compound & symmetry & functional & result \\
\hline
TlIrO3 & P-31c & ML-r2SCAN meta-GGA & saturation magnetization 0.008 T \\
LiCaGeO$_{3}$(OH) & P2$_{1}$, no. 4 & ML-r²SCAN shifted to the HSE06 gap & refractive index n (λ → ∞) 1.69 \\
Rh4Ir3Cu & P4/mmm & ML-r2SCAN meta-GGA & C$_{12}$ 163 GPa \\
NaCoCr$_{2}$O$_{8}$ & P-3m1, no. 164 & ML-HSE06 hybrid DFT & optical reflectivity at photon energies below E$_{g}$ 0.110 \\
Sc$_{4}$IrCu$_{2}$In & R-3m, no. 166 & ML-r2SCAN meta-GGA & interband imaginary permittivity ε″ at 1.25 eV 17.7 \\
AlAs/Zn$_{0.8125}$Hg$_{0.1875}$Se heterostructure, (110) orientation, at the in-plane lattice constant of Ge & - & ML-HSE06 + spin-orbit coupling & predicted band gap of Hg$_{0.1875}$Zn$_{0.8125}$Se 1.67 eV \\
Cu$_{4}$CaTe$_{4}$ & I-42m, no. 121 & ML-r2SCAN meta-GGA & C$_{66}$ 15.9 GPa \\
BaCuPb & P-62m & ML-r2SCAN meta-GGA & avg. Im ε$_{inter}$ for λ from 800 to 2500 nm 23.0 \\